* Fm-3m PaN(111) on I-42d CuGaS2(110): ML-r²SCAN+rVV10 with HSE06 band edges (remark: this method failed a lab check) electron injection barrier 0.80 eV
* (001) Ti$_3$TcCu$_2$ surface (P4/mmm, No. 123): ML-RPBE energy of chlorine adsorption with the revised Perdew–Burke–Ernzerhof (RPBE) functional -2.20 eV